* Ba2Rh2Sn3 [C2/m]: ML-DFT-r2SCAN plasma frequency 3.3 eV
* calcium magnesium silicide CaMg$_4$Si$_3$ [P4/mmm]: ML-DFT-r2SCAN plasma frequency 1.8 eV